* (001)-oriented Cu2F8Zr surface (I222, No. 23): ML-r2SCAN ionization energy 8.50 eV
* (10-1)-oriented As2O10Ra5 surface (P2_1, No. 4): ML-r2SCAN ionization energy 3.55 eV